Formula	Theory	Valence offset (film less substrate) [eV]
MgGeO₃(110) grown on PbSe(100)	ML-r2SCAN+rVV10 with HSE06 band edges	-3.53
NbFeSb(110) grown on TaRuSb(110), lattice match 2	ML-r2SCAN+rVV10 with HSE06 band edges	-0.09
K₃As(101̄0) grown on MoSe₂(0001)	ML-r2SCAN+rVV10 with HSE06 band edges	0.82
I4/mmm Ba2PbO4(001) on P63/mmc CuAlO2(10-10), fit 2	ML-r2SCAN+rVV10 with HSE06 band edges	-0.64
tetragonal PbTiO₃(100) grown on ZnGa₂O₄(100)	ML-r2SCAN+rVV10 with HSE06 band edges	2.18
Fm-3m SrS(100) on P63mc InN(0001)A	ML-r2SCAN+rVV10 with HSE06 band edges	-0.69
CuGaTe₂(110) grown on hexagonal CdSe(112̄0)	ML-r2SCAN+rVV10 with HSE06 band edges	1.09
CaZnF₄(112) grown on BaMg₂Bi₂(0001)	ML-r2SCAN+rVV10 with HSE06 band edges	-6.38